Rough figures, taken from calculations and perturbed at random

zinc-blende BN, Ar hopping between interstitial positions, q = 0
functional: approximate DFT-HSE06
ΔEm for 3D migration: 1.07 eV

orthorhombic YF3, H hopping between interstitial positions, q = +1
functional: approximate DFT-r2SCAN
(0 1 0) in-plane migration barrier: 0.11 eV

zircon-type ZrSiO4, S hopping between interstitial positions, q = +2
functional: approximate DFT-r2SCAN
energy barrier for migration along [0 0 1]: 1.46 eV

zinc-blende ZnS, vacancy-mediated Cl diffusion on the S sublattice, q = +1
functional: approximate DFT-HSE06
ΔEm for 3D migration: 3.11 eV

fluorite-type CaF2, vacancy-mediated Cd diffusion on the Ca sublattice, q = -2
functional: approximate DFT-r2SCAN
ΔEm for 3D migration: 2.02 eV

hexagonal La2O3, vacancy-mediated N diffusion on the O sublattice, q = -1
functional: approximate DFT-HSE06
remark: At the highest saddle the closed shell isn't the lowest electronic state
(0 0 1) in-plane migration barrier: 1.8 eV

C54 TiSi2, F hopping between interstitial positions
functional: approximate DFT-r2SCAN
energy barrier for migration along [3 0 -1]: 0.56 eV